A fitted model's guesses for known or invented materials (not calculations).

[ML-HSE06+D3] CaGeI2Br2 (R-3m, #166): estimated electronic band gap = 3.1 eV
[ML-HSE06] magnesium hafnium sulfide (Mg2HfS4) (Pnma, #62): estimated electronic band gap = 2.8 eV
[ML-HSE06] SbO(OH) (Cmc21, #36): estimated electronic band gap = 4.0 eV
[ML-HSE06] Li7ZnCr8Hf8S32 (Fmm2, #42): estimated electronic band gap = 0.1 eV